{"compound": "Cu2Mn3Lu2SeSO8", "space_group": "#12", "method": "ML-r2SCAN meta-GGA", "cV(298 K) [J g⁻¹ K⁻¹]": 0.395}
{"compound": "Sc2Ru21B6", "space_group": "Fm-3m", "method": "ML-r2SCAN meta-GGA", "largest phonon frequency in the Brillouin zone [cm⁻¹]": 561}
{"compound": "Al2PdMg", "space_group": "#63", "method": "ML-r2SCAN meta-GGA", "square root of the mean-square Fermi velocity [×10⁵ m/s]": 8.7}
{"compound": "HfSiVO6", "space_group": "P42nm", "method": "ML-r2SCAN+U", "ab-plane effective electron mass [mₑ]": 9.1}
{"compound": "ScP2O2N3", "space_group": "P21/c", "method": "ML-r2SCAN meta-GGA", "vibrational free energy F_vib at T = 100 K [meV/atom]": 103.0}
{"compound": "Y14K4Se21", "space_group": "#12", "method": "ML-r2SCAN meta-GGA", "density of states at the Fermi level [per eV per atom]": 0.209}
{"compound": "BaSr7Li8AsP7", "space_group": "Cmce", "method": "ML-r2SCAN meta-GGA", "vibrational free energy F_vib at T = 1000 K [meV/atom]": -350}
{"compound": "Sn4Ir2La", "space_group": "#15", "method": "ML-r2SCAN meta-GGA", "unscreened plasma energy of the conduction electrons [eV]": 2.87}